Crystal  Space group  System  Functional  Remark  Result
ordered Al0.5In1.5S3  #61  silicon on the aluminum site (Si_Al), at the allowed chemical potentials that minimize its formation energy  ML-r2SCAN+rVV10 with HSE06 band edges  further charges may be stable  E_f(q = +1, EF = E_VBM) -1.38 eV
Bi2Ga3Cr2GdO12  #2  at 300 kelvin  ML-DFT (r2SCAN)  -  lattice thermal conductivity κL 3.58 W/mK